Estimated by a model fitted to DFT

estimated r²SCAN+rVV10 gives I41/amd ScVO4(100) on P-3m1 La2O3(0001) a separation work of 0.92 J/m².
estimated r²SCAN+rVV10 gives Cmcm BaPd(010) on C2/c LuNbO4(110) (remark: this method failed a lab check: work of separation) a separation work of 1.15 J/m².
estimated r²SCAN+rVV10 predicts that P6/mmm LaCu2(10-10) on P6/mmm YCo5(10-10) has a separation work of 3.54 J/m².
estimated r²SCAN+rVV10 predicts that tetragonal V8N (100)/cubic Cr (110) has a separation work of 5.09 J/m².
estimated r²SCAN+rVV10 predicts that hexagonal PtSn (10-10)/rhombohedral Ni3C (10-14) has a separation work of 3.09 J/m².
estimated r²SCAN+rVV10 gives monoclinic As2Te3 (001)/cubic BaO (100) a separation work of 0.57 J/m².
estimated r²SCAN+rVV10 predicts that cubic Nb3Al2C (110)/tetragonal Pt2Si (112) has a separation work of 3.82 J/m².
estimated r²SCAN+rVV10 predicts that cubic Au (111)/rhombohedral RbLuS2 (0001) (remark: this method failed a lab check: work of separation) has a separation work of 0.42 J/m².
estimated r²SCAN+rVV10 gives cubic LiAlGe (110)/monoclinic HfZrO4 (001) [ferroelectric hafnia (100)] a separation work of 1.31 J/m².
estimated r²SCAN+rVV10 predicts that P4/mmm Sr2Nb5O9(001) on Pm-3m TmTl(110) has a separation work of 1.99 J/m².
estimated r²SCAN+rVV10 predicts that cubic TiIr3 (110)/cubic NiAl (110) has a separation work of 4.22 J/m².
estimated r²SCAN+rVV10 predicts that trigonal AlPO4 (10-10)/rhombohedral InBO3 (10-11) has a separation work of 1.79 J/m².
estimated r²SCAN+rVV10 predicts that orthorhombic Cu3Al (001)/orthorhombic LaBO3 (101) (remark: this method failed a lab check: work of separation) has a separation work of 0.76 J/m².
estimated r²SCAN+rVV10 predicts that tetragonal Bi2O2Te (103)/cubic BaSnO3 (110) has a separation work of 1.14 J/m².
estimated r²SCAN+rVV10 predicts that tetragonal TlAlF4 (001)/tetragonal HfO2 (001) has a separation work of 0.39 J/m².
estimated r²SCAN+rVV10 predicts that Ce (001)/MgF2 (110) (remark: this method failed a lab check: a work of adhesion's change between two substrates) has an ideal work of separation (W_sep) of 0.83 J/m².